Predictions of a model fitted to DFT for known or invented materials:

compound; space group; system; functional; remark; result
monoclinic Li₆Cu₅As; C2/m; (3 1 1̄) surface plane; ML-DFT (r2SCAN); -; work function Φ 3.2 eV
amorphous Ga21Na8S71; -; -; ML-r²SCAN+rVV10; a learned potential made the glass; formation energy per atom -0.4 eV atom⁻¹
RuAl(110) on Ta-ended TaN(10−12) (tungsten carbide structure); -; -; ML-r²SCAN+rVV10; this method failed a lab check; work of separation 4.3 J m-2
R-3m PtTe(0001) on Pnma YFeO3(100); -; -; ML-r²SCAN+rVV10; this method failed a lab check; work of separation 0.4 J m-2
Pbcn BiVO4(010) on F-43m InP(100); -; -; ML-r²SCAN+rVV10; this method failed a lab check; work of separation 0.7 J m-2
tetragonal ZnCu₄S₅; I4̄m2; -; ML-DFT (r2SCAN); -; E_f -0.4 eV atom⁻¹
interface between VSn₂ and Ga₂AsSb(110); -; -; ML-DFT (r2SCAN); -; interfacial energy 0.7 J m-2
tetragonal BaNi₂InSn; P4/nmm; -; ML-DFT (r2SCAN); -; E_f -0.3 eV atom⁻¹
HfPtZn; P-62m; -; ML-DFT (r2SCAN); -; modulus of rigidity (G) 50 GPa
orthorhombic CaY₂MgO₅; Pna2₁; -; ML-DFT (r2SCAN); -; optical dielectric constant calculated with r2SCAN 3.8
trigonal Ba₂In₂Ge₂N; P3̄m1; -; ML-DFT (r2SCAN); -; unscreened plasma frequency 2.6 eV
hexagonal KSnAs(101̄0)/anosovite-type Ta₃N₅(001) junction; -; -; ML-r²SCAN+rVV10 with HSE06 band edges; -; valence-band edge of KSnAs above that of Ta₃N₅ 2.0 eV
face-centered cubic Au(111) deposited on calcium ferrite-type SrIn₂O₄(100); -; -; ML-r²SCAN+rVV10; this method failed a lab check; work of separation 1.3 J m-2
NaSrAs3O9·3H2O; P-1; -; ML-DFT (r2SCAN); -; modulus of rigidity (G) 19 GPa
trigonal Y₂O₂Se; P3̄m1; V_O[0] center, O-rich conditions; ML-DFT (r2SCAN); -; defect formation enthalpy ΔH_f 6.7 eV
cubic CoSbSe; P2₁3; (1 1 0) surface plane; an ML model of the study of adsorption in HSE06+D4 (starting from r²SCAN+rVV10's structures); -; adsorption energy ΔE_S calculated with HSE06+D4 -0.8 eV
rhombohedral NaTaO₃; R3̄; (101̄7) surface plane; ML-DFT (r2SCAN); -; ionization energy 6.8 eV
LiGe2N3; Cmc21; (110) surface; ML-DFT (r2SCAN); -; ionization energy 5.9 eV
hexagonal HfNbSnC; P6₃mc; -; ML-r²SCAN, quasi-harmonic to first order; -; α_V/3 at room temperature (r2SCAN) 7 10⁻⁶/K
O in Ta at 600 K; -; -; ML-DFT (r2SCAN); -; free energy of solute segregation to grain boundaries -1.4 eV
Cu2ZnIn2S5; I-42d; -; ML-r²SCAN+rVV10; -; E_f -0.7 eV atom⁻¹
interface between Mo₃Ge and Ge(100); -; -; ML-r²SCAN with HSE06 band edges; this method failed a lab check; electron barrier height 0.6 eV
LuGaO3; Pnma; (121) surface, from the bulk band edges; ML-DFT (r2SCAN); -; ionization energy 7.4 eV
hexagonal Ba₅Co₅Sn; P6̄m2; Co–Sn antisite pair, charge: 0; ML-DFT (r2SCAN); -; formation energy of a close antisite pair 1.8 eV
glassy Zr₁₉.₂Ta₇.₇Si₅.₁O₆₇.₉; -; -; ML-r²SCAN+rVV10; a learned potential made the glass; mass density 5.6 g/cm^3
monoclinic LiCa₃Sb₃; C2/m; -; ML-r²SCAN+rVV10; -; modulus of rigidity (G) 25 GPa
monoclinic ZnSc₅GaAl₄O₁₆; P2₁/m; V_O[0] center, O-rich conditions; ML-DFT (r2SCAN); -; defect formation enthalpy ΔH_f 5.3 eV
amorphous Si70Ta24Sr6 oxynitride with 11% N; -; -; ML-hybrid DFT (HSE06); a learned potential made the glass; estimated electronic gap counting tail states 4.1 eV
AgAuFe2Te4; I-4; temperature: 300; ML-r²SCAN+rVV10; -; directionally averaged lattice thermal conductivity κ_l at room temperature for a monoisotopic composition (Peierls–Boltzmann equation, r2SCAN) 0.6 W m-1 K-1
monoclinic Mg₆VAs₂N₉; P2₁; -; ML-DFT (r2SCAN); -; estimated energy gap 3.0 eV
BaBe2(BO3)2; Fddd; -; ML-DFT (r2SCAN); -; directionally averaged lattice thermal conductivity κ_l at room temperature for a monoisotopic composition (Peierls–Boltzmann equation, r2SCAN) 4 W m-1 K-1
monoclinic NbTe₂(201̄) deposited on chalcopyrite CuAlTe₂(110); -; -; ML-r²SCAN+rVV10 with HSE06 band edges; this method failed a lab check; electron barrier height 1.6 eV